| Compound | Space group | Functional | Remark | Result |
|---|---|---|---|---|
| Sr$_{2}$SnBiSi | P4/mmm | ML-HSE06 hybrid DFT | - | estimated band gap 0.00 eV |
| kesterite CZTS(100) with an orthorhombic Cd$_{2}$GeAs$_{4}$(100) overlayer | - | ML-r2SCAN+rVV10 | this method failed a lab check | work of separation 0.93 J/m2 |
| amorphous Zr$_{0.69}$Ti$_{0.22}$Si$_{0.09}$O$_{2}$ | - | ML-r2SCAN+rVV10 | a learned potential made the glass | energy of formation ΔE$_{f}$ -3.53 eV per atom |
| palladium(111)/paratellurite-type tellurium dioxide (100) stack | - | ML-r2SCAN+rVV10 with HSE06 band edges | - | electron Schottky barrier 2.15 eV |